Estimates from a network trained on simulations:

With ML-r2SCAN+U, we obtain for BiCr2WO8 [Cmmm] a ΔHf of -2.0 eV atom⁻¹.

With ML-r²SCAN, we obtain for monoclinic Mn2SnSe2S2 [C2/m, No. 12] a ΔHf of -0.7 eV atom⁻¹.